Neural-network predictions for real and hypothetical materials.

ML-r2SCAN gives Eu8ZnIn7Sn16 [#2] a B_0 of 43 GPa.
ML-r²SCAN with HSE06's shift predicts that non-crystalline Si0.62B0.17Ca0.15Mg0.06O1.705 (remark: a learned potential made the glass; this method failed a lab check) has a predicted Tauc gap of 7.0 eV.
ML-r²SCAN with HSE06 band edges gives Zn on Ba's site in BaZnF4 [I41/a] (in the growth that favours it most) (remark: further charges may be stable) a defect formation enthalpy with the Fermi energy at midgap of 1.2 eV.
ML-r2SCAN predicts that the (110) face of MgSnNbP [#24] has a γ_surf of 0.9 J m-2.
ML-r²SCAN+rVV10 predicts that La14SiNi8Pb [#2] has a B_0 of 45 GPa.
ML-r²SCAN+rVV10 with HSE06 band edges predicts that the ZrSiSe/ML Bi2Se3 junction (remark: this method failed a lab check) has a Schottky barrier Φ_n of -0.4 eV.
ML-GW (G0W0 from r²SCAN) predicts that Dy12Te9Se8S4 [#55] (remark: 4f levels left out) has a predicted band gap E_g of 1.2 eV.
ML-r2SCAN gives CeZn3As3 [Ama2] (remark: without LO-TO splitting) a highest-frequency Γ mode without LO–TO splitting of 234 1/cm.
ML-r²SCAN with HSE06's shift predicts that non-crystalline HfZrOxNy (Hf:Zr = 71:29, O:N = 91:9) (remark: a learned potential made the glass; this method failed a lab check) has a predicted Tauc gap of 4.2 eV.
ML-r²SCAN+rVV10 with HSE06 band edges predicts that a Pt vacancy defect in PtWSe4 [#8] (growth conditions giving the lowest defect formation energy) (remark: further charges may be stable) has a defect formation enthalpy with the Fermi energy at midgap of 1.4 eV.
ML-HSE06 gives TlAc2LaS6 [#14] a predicted band gap E_g of 2.1 eV.
ML-r2SCAN gives the Pt host with Te solute at T = 500 K an intergranular segregation free energy of -0.8 eV.
ML-r2SCAN gives amorphous Ni62Ta25Si13 (remark: a learned potential made the glass; the modulus is about 15% above a fully relaxed glass's) an elastic modulus of 157 GPa.
ML-r2SCAN gives amorphous Ga68Zn23Sb9 oxide (remark: a learned potential made the glass) a static relative permittivity of 12.
ML-r²SCAN, quasi-harmonic to first order predicts that zinc aluminate (ZnAl2O4) [#122] has a r²SCAN orientation-averaged coefficient of linear thermal expansion at room temperature of 2 ×10⁻⁶ K⁻¹.
ML-r²SCAN+rVV10 with HSE06 band edges gives tetragonal RbAgO (110)/rhombohedral MgPdF6 (0001) a valence-band offset (RbAgO minus MgPdF6) of 2.8 eV.